Formula & Symmetry & System & Method & Remark & Result \\
\hline
FeIn2Ga8 & P4/mmm & - & ML-r²SCAN & - & elastic shear modulus 18.7 GPa \\
K12BaY13SbS25 & R3 & neutral S vacancy, S-rich & ML-r²SCAN & - & E_f 5.19 eV \\
TaN(10-10) [P-6m2] on PtAs2(100) & - & - & ML-r2SCAN+rVV10 & this method failed a lab check & separation work 1.05 J m-2 \\
KBiZnTe3 & P21/m & - & ML-r2SCAN and r2SCAN+rVV10 & - & static k value 22.0 \\
Sr3Y2Ga15Sn4 & P2/m & (112)-oriented surface & ML-r²SCAN & - & work function φ 3.87 eV \\
Sc14VAu & I4/mmm & - & ML-r²SCAN & - & predicted band-gap energy 0.00 eV \\
In0.1875Al0.8125As0.75P0.25/GaAsP (P fraction 0.1875) interface, (001) orientation, at the in-plane lattice constant of AlAs0.875Sb0.125 & - & - & ML-HSE06 + SOC & this method failed a lab check & valence band offset of In0.1875Al0.8125As0.75P0.25 with respect to GaAs0.8125P0.1875 -0.55 eV \\
Ba4HfThZr2S12 & Pc & - & ML-r²SCAN & - & static k value 41.4 \\
Li11ScSb6O24 & P1 & - & ML-HSE06 & - & predicted band-gap energy 3.96 eV \\
Mg2ScTaO6 & R3 & - & ML-r2SCAN, quasi-harmonic to first order & - & r²SCAN orientation-averaged coefficient of linear thermal expansion at 300 K 7.5 ppm/K \\
Y2MgCdGa2O8 & Fmmm & for T = 300 K & ML-r²SCAN & - & lattice thermal conductivity without isotope scattering 6.2 W/mK \\
ZrC(110) with a Ga(010) overlayer & - & - & ML-r2SCAN+rVV10 & this method failed a lab check & ideal work of separation (W_sep) 3.22 J m-2 \\
Ba3Sr2CaTe6 & C2/m & - & ML-r2SCAN and r2SCAN+rVV10 & - & static k value 11.1 \\
hexagonal Si3N4(0001) on Nb3Te(111) & - & - & ML-r2SCAN+rVV10 & this method failed a lab check & separation work 3.95 J m-2 \\
CdSe & R-3m & - & ML-r2SCAN+rVV10 & - & effective mass of electrons 0.129 m0 \\
Zr-ended CaZrO3(010) with a Mg(0001) overlayer & - & - & ML-r2SCAN+rVV10 with HSE06 band edges & - & Schottky barrier to the conduction band 1.20 eV \\
Li2Ti3Pd2ZnIn3 & I-4m2 & (103)-oriented surface & ML-r²SCAN & - & surface energy γ 1.50 J m-2 \\
a-Bi0.09Ge0.05As0.16Se0.7 & - & - & ML-r2SCAN+D3 & a learned potential made the glass & energy of formation per atom -0.08 eV/atom \\
Mg3SiO & Pnma & oxygen-on-silicon antisite (O_Si) & ML-DD-RSH-CAM & further charges may be stable & donor level (0/+) above Ev 0.41 eV \\
Mg2Zn4TeSe2 & Pnma & - & ML-HSE06 & - & predicted band-gap energy 0.33 eV \\
BaIn2Se4 & Fddd & strontium on the indium site (Sr_In), at the chemical potential limit most favorable to the defect & ML-r2SCAN+rVV10 with HSE06 band edges & further charges may be stable & formation energy for EF in the middle of the band gap 1.30 eV \\
TaMo & P4/nmm & (104) surface & ML-r²SCAN & - & surface energy γ 2.95 J m-2 \\
Y3Ru/a-HfO2 & - & - & ML-r²SCAN & a learned potential made the glass & rigid work of separation 3.40 J m-2 \\
Sn-ended SrSnO3(010) with a W(110) overlayer & - & - & ML-r2SCAN+rVV10 & this method failed a lab check & ideal work of separation (W_sep) 3.09 J m-2 \\